## BaPdS2 (010)/La2Sn2O7 (100) junction
ML-r2SCAN+rVV10 with HSE06 band edges results
valence offset (film less substrate): 1.70 eV

## AlSb/Ga0.625In0.375As heterojunction, pseudomorphic on InAs(110)
ML-HSE06+SOC results
remark: this method failed a lab check
hole barrier from the first layer into the second: 0.08 eV

## As (0001)/TaAs2 (20-1) junction
ML-r2SCAN+rVV10 results
remark: this method failed a lab check
work of separation: 0.76 J/m²

## Ta (110) deposited on MnP-structured NiGe (111)
ML-r2SCAN+rVV10 results
remark: this method failed a lab check
work of separation: 3.94 J/m²

## Ba3Zr2Se2O5 (#136)
ML-r²SCAN results
formation energy: -3.13 eV/atom

## P42/mnm TaO2(100) on P41212 TeO2(110)
ML-r2SCAN+rVV10 with HSE06 band edges results
remark: this method failed a lab check
electron barrier: 1.40 eV

## TiSi (#63)
ML-r²SCAN results
phonon-limited resistivity at 300 K: 17.9 μΩ cm

## FePd3 (Fm-3m), (110) surface
an ML model of the study of adsorption in HSE06 (starting from r2SCAN's structures) results
adsorption energy of OH by HSE06: 0.00 eV

## Nb (110)/BAs (111)B
ML-r2SCAN+rVV10 with HSE06 band edges results
remark: this method failed a lab check
electron barrier: 1.09 eV

## crystalline W3Os on top of a-HfSiO4, with 4.5 interfacial O atoms per nm²
ML-r²SCAN results
remark: a learned potential made the glass; this method failed a lab check
effective work function: 4.86 eV

## Nd3SbO7 (#63), neutral Nd vacancy defect (VNd), in the neodymium-rich limit
ML-r²SCAN results
formation energy: 12.85 eV

## InHf4N3 (11-20) (#194)
ML-r²SCAN results
work function: 3.19 eV

## Cs2Al2P7PdPb (#4)
ML-r2SCAN+rVV10 results
mean electron effective mass: 1.22 m_e

## Ra4Bi2O (#160)
ML-r²SCAN results
mean lattice thermal conductivity with one isotope of each element at 300 K by the Boltzmann equation in r2SCAN: 0.74 W/(m K)

## Ba2As2HfO9 (#2)
ML-r²SCAN results
electronic permittivity: 3.18

## NaBr (100)/InP (100) junction, fit 2
ML-r2SCAN+rVV10 with HSE06 band edges results
valence offset (film less substrate): -2.46 eV

## Ba4Ru2O9 (P21/c), neutral Ba vacancy, Ba-rich
ML-r²SCAN results
formation energy: 6.98 eV

## Bi (0001) deposited on ilmenite-structured MgTiO3 (0001)
ML-r2SCAN+rVV10 with HSE06 band edges results
electron barrier: 2.55 eV

## TbLu3Br6 (010) (#12), from the bulk band edges
ML-HSE results
remark: 4f levels left out
ionization energy: 4.09 eV

## TlCoPO4 (P42/n)
ML-r2SCAN+U results
predicted band gap: 3.40 eV

## La4Bi4Te3SeO8 (#9), T = 300 K
ML-r²SCAN results
isotopically pure lattice thermal conductivity: 1.42 W/(m K)

## amorphous Ge18Si16Se53S13
ML-r2SCAN+rVV10 results
remark: a learned potential made the glass
Young's modulus: 14.8 GPa

## C9H5N3S (P-1)
ML-r²SCAN results
electronic permittivity by r2SCAN: 3.53

## BaYAlTiO6 (Cm)
ML-r²SCAN results
hole mass: 2.01 m_e